# A fitted model's guesses for possibly hypothetical materials (not simulated directly)

formula & functional & remark & electron Schottky barrier [eV] \\
\hline
HfSi2(021)/RbSmS2(0001) interface & ML-r2SCAN+rVV10 with HSE06 band edges & this method failed a lab check; 4f levels left out & 2.9 \\
AuZn(110)/TiS3(001) interface & ML-r2SCAN+rVV10 with HSE06 band edges & this method failed a lab check & 0.2 \\
Hf3Si2(110)/Gd2Ti2O7(110) interface & ML-r2SCAN+rVV10 with HSE06 band edges & this method failed a lab check; 4f levels left out & 0.5 \\
P63/mmc Ti(10-10) on Cmc21 BaMgF4(010) & ML-r2SCAN+rVV10 with HSE06 band edges & this method failed a lab check & 1.7 \\
Ti2AlN(0001)/ε-GaSe(0001) interface, fit 2 & ML-r2SCAN+rVV10 with HSE06 band edges & this method failed a lab check & 1.2 \\
Ag(111)/NdNbO4(110) interface & ML-r2SCAN+rVV10 with HSE06 band edges & this method failed a lab check; 4f levels left out & 2.4 \\
Ni3Sn4(001)/NaF(100) interface & ML-r2SCAN+rVV10 with HSE06 band edges & this method failed a lab check & 3.3 \\
NbB(010)/Ag2BaS2(0001) interface & ML-r2SCAN+rVV10 with HSE06 band edges & this method failed a lab check & -0.1 \\
WC(10-10)/HgF2(110) interface & ML-r2SCAN+rVV10 with HSE06 band edges & this method failed a lab check & 0.0 \\
Nb3B2(100)/PbTi3O7(001) interface & ML-r2SCAN+rVV10 with HSE06 band edges & this method failed a lab check & 0.6 \\
RuAl(110)/BaSi2O5(100) interface, fit 2 & ML-r2SCAN+rVV10 with HSE06 band edges & this method failed a lab check & 2.8 \\
Im-3m Ta(110) on I-42d CuInSe2(110) & ML-r2SCAN+rVV10 with HSE06 band edges & this method failed a lab check & -0.3 \\
CuAl(11-2)/Ag2BaSnSe4(100) interface & ML-r2SCAN+rVV10 with HSE06 band edges & this method failed a lab check & 0.8 \\
PdCu3(100)/AlN(0001)A interface, fit 2 & ML-r2SCAN+rVV10 with HSE06 band edges & this method failed a lab check & 3.2 \\
ZrRu(100)/InGaN2(010) [wurtzite (10-10)] interface & ML-r2SCAN+rVV10 with HSE06 band edges & this method failed a lab check & -0.1 \\
YPt2(110)/tetragonal HfO2(100) interface & ML-r2SCAN+rVV10 with HSE06 band edges & this method failed a lab check & 2.3 \\
ScSe(100)/Cu3NbSe4(110) interface & ML-r2SCAN+rVV10 with HSE06 band edges & this method failed a lab check & 0.5 \\
Pm-3m PdCu3(110) on P42/mnm SnO2(110) & ML-r2SCAN+rVV10 with HSE06 band edges & this method failed a lab check & -0.1 \\
TiN(100)/LaBr3(10-10) interface & ML-r2SCAN+rVV10 with HSE06 band edges & this method failed a lab check & 0.5 \\
Fm-3m Ni(100) on P4/nmm SrHCl(001) & ML-r2SCAN+rVV10 with HSE06 band edges & this method failed a lab check & 1.8 \\
HfN(100)/K2Te(111) interface & ML-r2SCAN+rVV10 with HSE06 band edges & this method failed a lab check & -0.1 \\
Im-3m Nb(110) on Pnma LaAsTe(001) & ML-r2SCAN+rVV10 with HSE06 band edges & this method failed a lab check & 0.0 \\
Ir(100)/BaAu2P4(001) interface & ML-r2SCAN+rVV10 with HSE06 band edges & this method failed a lab check & 0.4 \\
Fe(100)/NaBiO3(0001) interface & ML-r2SCAN+rVV10 with HSE06 band edges & this method failed a lab check & -0.6 \\